Surrogate-model predictions

Within surrogate r²SCAN+rVV10, Na2HgO2(001) [I4/mmm] on a magnesium fluoride (101) [P4_2/mnm] substrate is found to have a work of interfacial separation of 0.28 J/m².
Within surrogate r²SCAN+rVV10, Ta2GaC(0001) [P6_3/mmc] on a Zr2Ni(211) [I4/mcm] substrate is found to have a work of interfacial separation of 4.52 J/m².
Within surrogate r²SCAN+rVV10, YbPd(111) [Pm-3m] on a Ba2NF(0001) [R-3m] substrate (remark: this method failed a lab check: work of separation) is found to have a work of interfacial separation of 1.33 J/m².
niobium nitride (100) [Fm-3m] on an yttrium disilicide (001) [I4_1/amd] substrate was studied in surrogate r²SCAN+rVV10, where its work of interfacial separation equals 1.54 J/m².
Within surrogate r²SCAN+rVV10, TiW(110) [Fd-3m] [bcc (110)] on a zirconium silicate (100) [I4_1/amd] substrate (remark: this method failed a lab check: work of separation) is found to have a work of interfacial separation of 1.77 J/m².
Within surrogate r²SCAN+rVV10, Pt3Ge(101) [I4/mcm] on a trititanium aluminide (0001) [P6_3/mmc] substrate is found to have a work of interfacial separation of 5.02 J/m².
Within surrogate r²SCAN+rVV10, CaTi2O4(010) [Cmcm] on a Cu2CdSiS4(110) [Pmn2_1] substrate (remark: this method failed a lab check: work of separation) is found to have a work of interfacial separation of 1.4 J/m².
AuSn4(010) [Ccce] on an arsenic(0001) [R-3m] substrate was studied in surrogate r²SCAN+rVV10, where its work of interfacial separation equals 0.54 J/m².
Within surrogate r²SCAN+rVV10, Pm-3m TiTc(110) on P6/mmm BaAg5(10-10) is found to have a work of interfacial separation of 2.4 J/m².
TiW(110) [Fd-3m] [bcc (110)] on an Ir2Si(010) [Pnma] substrate was studied in surrogate r²SCAN+rVV10, where its work of interfacial separation equals 6.03 J/m².
Within surrogate r²SCAN+rVV10, Ti8C5(0001) [R-3m] on a tantalum triselenide (10-1) [P2_1/m] substrate is found to have a work of interfacial separation of 2.74 J/m².
Within surrogate r²SCAN+rVV10, P6/mmm NdGa2(0001) on P42/nmc HfO2(101) (remark: this method failed a lab check: work of separation) is found to have a work of interfacial separation of 1.68 J/m².
Within surrogate r²SCAN+rVV10, CaMg2Sb2(10-11) [P-3m1] on a lead chloride (100) [Pnma] substrate is found to have a work of interfacial separation of 0.35 J/m².
Within surrogate r²SCAN+rVV10, Cu3Al(100) [Pmmn] on a terbium(10-11) [P6_3/mmc] substrate is found to have a work of interfacial separation of 2.58 J/m².
Within surrogate r²SCAN+rVV10, VTc(100) [Pm-3m] on a PrPt2(111) [Fd-3m] substrate is found to have a work of interfacial separation of 3.78 J/m².
I41/amd Sn(100) on F-43m AlAs(110) was studied in surrogate r²SCAN+rVV10 (remark: this method failed a lab check: work of separation), where its work of interfacial separation equals 0.74 J/m².
Within surrogate r²SCAN+rVV10, cadmium metaarsenate (10-10) [P-31m] on a barium telluride (100) [Fm-3m] substrate is found to have a work of interfacial separation of 0.94 J/m².
FeCo(110) [Pm-3m] on a titanium(0001) [P6_3/mmc] substrate was studied in surrogate r²SCAN+rVV10, where its work of interfacial separation equals 5.51 J/m².
titanium(0001) [P6_3/mmc] on a silicon(100) [Fd-3m] substrate was studied in surrogate r²SCAN+rVV10 (remark: this method failed a lab check: work of separation), where its work of interfacial separation equals 3.68 J/m².
Within surrogate r²SCAN+rVV10, titanium diantimonide (110) [I4/mcm] on a titanium nitride (100) [Fm-3m] substrate is found to have a work of interfacial separation of 1.18 J/m².
Within surrogate r²SCAN+rVV10, iron diselenide (101) [Pnnm] on a cesium chloride (110) [Pm-3m] substrate is found to have a work of interfacial separation of 0.28 J/m².
I41/amd Sn(101) on Im-3m Mo(110) was studied in surrogate r²SCAN+rVV10, where its work of interfacial separation equals 3 J/m².
Pm-3m LaZn(110) on Pmmn CuTe(001) was studied in surrogate r²SCAN+rVV10, where its work of interfacial separation equals 1.39 J/m².
BaMoO3(100) [Pm-3m] on a RbLaSe2(10-14) [R-3m] substrate was studied in surrogate r²SCAN+rVV10 (remark: this method failed a lab check: work of separation), where its work of interfacial separation equals 1.02 J/m².